| Crystal | Symmetry | Case | Method | Remark | Result |
|---|---|---|---|---|---|
| Sn-Mg-Zn-O glass (cation ratio Sn:Mg:Zn = 34:34:32) | - | - | ML-r2SCAN+rVV10 | a learned potential made the glass | density 5.38 g/cm³ |
| Cd₅Mg₄V₆O₂₄ | Fddd, #70 | - | ML-HSE06 | - | predicted bandgap energy 4.49 eV |
| amorphous As50Al50 oxynitride with 7% N | - | - | ML-HSE06 | a learned potential made the glass | predicted electronic band gap taking tail states into account 4.26 eV |
| Hf₄NbPt₃ | P4/mmm, #123 | - | ML-r²SCAN | - | predicted bandgap energy 0.00 eV |
| Zr₂Ru₃Sb₂ | P-1, #2 | - | ML-r2SCAN+rVV10 | - | predicted bandgap energy 0.29 eV |
| Ba2MgGa2P4 | C2/m | V on Mg's site | ML-HSE06 | further charges may be stable | trap level Et − Ev (+1/0) 0.34 eV |
| La₂RhIn | R-3m, #166 | - | ML-r²SCAN | - | predicted bandgap energy 0.00 eV |
| Sc4ZnAu | P4/mmm | - | ML-r²SCAN | - | predicted bandgap energy 0.00 eV |